These calculated values have been blurred a little, so none is exact

Task: estimate the approximate HSE06 result for a nearest-neighbor pair of an extra, interstitial F atom and substitutional P on the Si sublattice in 4H-SiC.
Answer: binding energy evaluated at the valence band's top -0.12 eV

Q: What does approximate HSE06 give for a complex of substitutional Cu on the Ga sublattice and a Si_As substitution in zinc-blende GaAs (remark: Cu_Ga–Si_As can rearrange into a lower defect)?
A: The binding energy of the pair in charge state -2 is 0 eV.

Q: What does approximate HSE06 give for the Mn_Ga-Sc_Ga pair in hexagonal GaN?
A: The transition level below conduction band (0/-1) is 1.61 eV.

Q: What does approximate HSE06 give for a complex of C on the O site and Ga on the Hf site in HfZrO4 (space group Pc) (an ordered alloy) (remark: the host may rearrange around C_O(+4))?
A: The binding energy of the complex formed via C_O(+4) + Ga_Hf(-1) → C_O–Ga_Hf(+3) is 2.61 eV.

Task: estimate the approximate HSE06 result for a complex of La in place of one Ca atom and Na substituting for Ca in fluorite CaF2.
Answer: complex binding energy, La_Ca(+1) + Na_Ca(-1) → La_Ca–Na_Ca(0) 0.1 eV

Q: What does approximate HSE06 give for Si on Zr's site next to Sr on Zr's site in monoclinic ZrO2 (remark: the host may rearrange around Si_Zr–Sr_Zr(0); the host may rearrange around Sr_Zr(0))?
A: The binding energy for Si_Zr(0) + Sr_Zr(0) → Si_Zr–Sr_Zr(0) is 1.37 eV.

Task: estimate the approximate HSE06 result for a Sr_Hf substitution next to a H_i interstitial in monoclinic HfO2.
Answer: binding energy associated with Sr_Hf(-2) + H_i(+1) → Sr_Hf–H_i(-1) 0.78 eV

Task: estimate the approximate HSE06 result for a complex of Si occupying one Ge site and Si on the Ge sublattice at nearest-neighbour separation in Ge-I.
Answer: pair binding energy at total charge 0 -0.23 eV

Task: estimate the approximate HSE06 result for Zn on Al's site next to a vacancy of Al in α-Al2O3 (remark: Zn_Al–v_Al can rearrange into a lower defect; v_Al can rearrange into a lower defect).
Answer: pair binding energy at total charge -3 -0.21 eV

Q: What does approximate r2SCAN give for the F interstitial in TiN (rock-salt)?
A: The activation energy for migration (in all three dimensions) is 1.05 eV.

Q: What does approximate HSE06 give for the H interstitial next to the Si_Sc substitutional defect in bixbyite Sc2O3?
A: The binding energy (attraction positive) for Si_Sc(+1) + H_i(+1) → Si_Sc–H_i(+2) is 0.1 eV.

Task: estimate the approximate HSE06 result for S on the P site beside Mg in place of one Ga atom in zinc-blende GaP.
Answer: fixed-charge binding energy for Mg_Ga(-1) + S_P(+1) → Mg_Ga–S_P(0) 1.09 eV